Surrogate-model predictions

| Crystal | Case | Theory | Remark | Result |
|---|---|---|---|---|
| Si | defect pair of vanadium at an interstitial site and substitutional zinc | ML-predicted HSE06 | shallow levels aren't counted | (0/+1) defect level below the bottom of the conduction band 0.7 eV |
| cubic BN | Be in interstitial configuration, q = +2 | estimated HSE06 | - | migration energy 1.84 eV |